compound & space group & system & functional & remark & result \\
\hline
K$_3$LaO$_3$ & Cc, #9 & - & ML-HSE06 & - & E$_{form}$ -1.9 eV per atom \\
NbC(100)/ML PtTe$_2$ contact & - & - & ML-r2SCAN+rVV10 with HSE06 band edges & this method failed a lab check & Schottky barrier to the conduction band 0.5 eV \\
SrGe(PO4)2 & P-1 & - & ML-r²SCAN & - & orientation-averaged linear expansion coefficient α(300 K) 10 10⁻⁶/K \\
Sr$_6$HfO$_8$ & Fm$\bar{3}$m, #225 & O$_\text{i}$ & ML-r2SCAN with HSE06 band edges & further charges may be stable & (0/-1) defect level above the top of the valence band 3.1 eV \\
Sr$_7$La$_{10}$In$_{15}$Rh & P6$_3$/mmc, #194 & - & ML-r²SCAN & - & plasma frequency 1.5 eV \\
YBiO$_4$ & P2/c, #13 & N$_\text{O}$ & ML-HSE06 & further charges may be stable & (+1/0) defect level above the top of the valence band 1.8 eV \\
Ta$_3$MnZn$_3$CrSb$_8$ & Ima2, #46 & - & ML-r2SCAN+rVV10, from the Fermi surface & - & mean plasma frequency 2.2 eV \\
K$_5$IBr$_4$ & I4/mmm, #139 & - & ML-r2SCAN+rVV10 & - & CBM effective mass 0.4 m₀ \\
KTaO3/Sr0.5Pb0.5HfO3 on BaSnO3(001) & - & - & an ML model of a dielectric-dependent hybrid + SOC & this method failed a lab check & conduction band step from KTaO$_3$ to Sr$_{0.5}$Pb$_{0.5}$HfO$_3$ 1.5 eV \\
Fm-3m NiSi2(110) on Fm-3m Mg2Si(111) & - & - & ML-r2SCAN+rVV10 with HSE06 band edges & this method failed a lab check & Schottky barrier to the conduction band 0.2 eV \\
LaAuOMo & P4/nmm & - & ML-HSE06+D3 & - & predicted bandgap 0.0 eV \\
amorphous As70Sc30 oxynitride with 19% N & - & - & ML-HSE06 & a learned potential made the glass & predicted bandgap with tail states 3.8 eV \\
Sc$_3$Zr$_3$Al$_2$ & Pmmm, #47 & - & ML-r²SCAN & - & plasma frequency 2.6 eV \\
amorphous Si$_{18}$As$_{13}$Sb$_{16}$Se$_{53}$ & - & - & an ML model of a learned potential & - & mass density (ρ) 4.0 g/cc \\
RhAs on AlN(0001) & - & - & ML-r2SCAN with HSE06 band edges & this method failed a lab check & Schottky barrier to the conduction band 2.4 eV \\
SrAgSbSe$_3$ & P2$_1$/m, #11 & - & ML-r2SCAN+rVV10 & - & CBM effective mass 0.3 m₀ \\
Hf2Ge & Fddd & (012) surface & ML-r²SCAN & - & surface formation energy 2.1 J/m2 \\
Rb$_4$CaTl$_2$Pb$_3$Cl$_{14}$ & P2$_1$/m, #11 & - & ML-HSE06 & - & predicted bandgap 4.3 eV \\
BaF$_2$(111) covered by Pt$_3$Sn(111) & - & - & ML-r2SCAN+rVV10 with HSE06 band edges & - & Schottky barrier to the conduction band 4.0 eV \\
InAlAs (In fraction 0.1875)/In$_{0.6875}$Al$_{0.3125}$P$_{0.5}$Sb$_{0.5}$ heterojunction on GaAs(110) & - & - & ML-HSE06 + SOC & this method failed a lab check & conduction band step from In$_{0.1875}$Al$_{0.8125}$As to In$_{0.6875}$Al$_{0.3125}$P$_{0.5}$Sb$_{0.5}$ -0.2 eV \\
SbOF & P2$_1$/c, #14 & - & ML-r2SCAN+rVV10 & - & hole mass 1.9 m₀ \\
ScIr2 on 4H-SiC(000-1) & - & - & ML-r2SCAN with HSE06 band edges & this method failed a lab check & Schottky barrier to the conduction band 1.1 eV \\
Ag$_2$HgSiTe$_4$ (010) surface & Pmn2$_1$, #31 & - & ML-r²SCAN & - & ionization potential 5.0 eV \\
Ta(110) on Ga2O3(0001) (corundum structure) & - & - & ML-r2SCAN+rVV10 with HSE06 band edges & - & Schottky barrier to the conduction band 0.6 eV \\
Y$_2$Sc$_3$Bi$_3$O$_{12}$ & C2/m, #12 & - & ML-r²SCAN & - & static dielectric constant κ 34 \\
BaAl$_2$Ge$_2$O$_8$ feldspar (001) surface & - & from the bulk band edges & ML-r²SCAN & - & ionization potential 7.1 eV \\
Ti6NiP2 & P-62m & - & ML-r²SCAN & - & E$_{form}$ -0.9 eV per atom \\
Sc$_4$Si$_7$ (110) surface & C222$_1$, #20 & - & ML-r²SCAN & - & WF 4.2 eV \\
CdMgS$_2$ & I$\bar{4}$2d, #122 & - & ML-HSE06+D3 & - & predicted bandgap 3.3 eV \\
AcRhGe$_3$ (110) surface & P1, #1 & - & ML-r²SCAN & - & WF 3.7 eV \\
La$_6$InO$_{12}$ & R$\bar{3}$, #148 & (In_La + La_In) defect complex, charge: 0 & ML-r²SCAN & - & antisite pair formation energy (nearby sites) 1.0 eV \\
Fe2MgTiO4 & C2/m & - & ML-r2SCAN+U & - & E$_{form}$ -2.3 eV per atom \\